Surrogate-model predictions

Crystal, Space group, System, Theory, Result
wurtzite AlN, -, C in place of one N atom paired with a Co interstitial, estimated HSE06, binding energy (positive if they attract) (between neutral defects) 4.11 eV
3C-GaP, -, complex of arsenic in place of one phosphorus atom and indium replacing a gallium atom, ML-predicted HSE06, binding energy of the 0 complex -0.03 eV
rutile GeO2, -, nearest-neighbour pair of a single Ni interstitial and B at a site normally held by Ge, ML-predicted HSE06, "energy lowering upon pairing, B_Ge(-1) + Ni_i(0) → B_Ge–Ni_i(-1) 0.88 eV"
hexagonal BN, -, one Cu atom in place of a host B atom immediately neighbouring one Si atom in place of a host B atom, ML-predicted HSE06, reaction energy gain for Cu_B(-2) + Si_B(0) → Cu_B–Si_B(-2) 0.7 eV
cubic BAs, F-43m, complex of As replacing a B atom and substitutional Zn on the B sublattice, estimated HSE06, binding energy (positive if they attract) (As_B(+2) + Zn_B(-1) → As_B–Zn_B(+1)) 0.92 eV
silicon, -, complex of the Cu_i defect and the N-on-Si substitution at nearest-neighbour separation, ML-estimated HSE06, binding energy (positive if they attract) (N_Si(-1) + Cu_i(+1) → N_Si–Cu_i(0)) 1.51 eV
monoclinic HfO2, -, Lu occupying one Hf site paired with a vacant Hf site at nearest-neighbour distance, estimated HSE06, energy gain upon Lu_Hf(-1) + v_Hf(-2) → Lu_Hf–v_Hf(-3) -0.02 eV
baddeleyite (ZrO2), -, nearest-neighbor pair of a N_i interstitial and an As_O substitution, ML-predicted HSE06, binding energy (positive if they attract) (As_O(+3) + N_i(+1) → As_O–N_i(+4)) 1.94 eV
wurtzite GaN, P63mc, substitutional In on the Ga sublattice next to Y in place of one Ga atom, ML-HSE06, binding energy at E_F = the conduction band's bottom -0.05 eV
hafnon (HfSiO4), -, gallium atom occupying a hafnium site paired with sodium substituting for silicon, ML-estimated HSE06, binding energy associated with Ga_Hf(0) + Na_Si(+2) → Ga_Hf–Na_Si(+2) 1.38 eV
zinc-blende SiGe, -, "sulfur atom occupying a silicon site beside phosphorus replacing a germanium atom, an ordered alloy", ML-estimated HSE06, binding energy in the neutral charge state 0.99 eV
wurtzite ZnO, P63mc, nearest-neighbour pair of substitutional S on the O site and the K_i defect, ML-estimated HSE06, binding energy of the complex formed via S_O(0) + K_i(+1) → S_O–K_i(+1) 0.09 eV